AlPaTiO6 (P312) by ML-r2SCAN → conduction-band effective mass 7.8 m_e
tetragonal PrKBr₄ (P4/nbm) by ML-r2SCAN+rVV10 → conduction-band effective mass 1.43 m_e
orthorhombic ZnCu₂O₃ (F222) by ML-r2SCAN+U → conduction-band effective mass 2.47 m_e
monoclinic Mo₂InNaO₈ (P2/m) by ML-r2SCAN+rVV10 → conduction-band effective mass 3.2 m_e
Ba2Si3Ag4GeTe4S8 (C2) by ML-r2SCAN+rVV10 → conduction-band effective mass 0.48 m_e
monoclinic Fe₂Li₄O₅ (P2₁/c) by ML-r2SCAN+U → conduction-band effective mass 15.1 m_e
tetragonal WSn₄SiO₉ (I4̄) by ML-r2SCAN → conduction-band effective mass 1.97 m_e
rhombohedral Na₂CeB₂O₆ (R3̄m) by ML-r2SCAN+U → conduction-band effective mass 26.4 m_e
rhombohedral W₃HfRb₂O₁₂ (R3̄m) by ML-r2SCAN → conduction-band effective mass 1.38 m_e
tetragonal Sr₅P₃F (I4/mcm) by ML-r2SCAN+rVV10 → conduction-band effective mass 0.50 m_e
cubic Al₂Mg₃Sr₃Ge₃As₁₀ (I4̄3m) by ML-r2SCAN+rVV10 → conduction-band effective mass 0.33 m_e
orthorhombic ordered CrSeBr₀.₅Cl₀.₅ (Pmm2) by ML-r2SCAN+rVV10 → conduction-band effective mass 0.62 m_e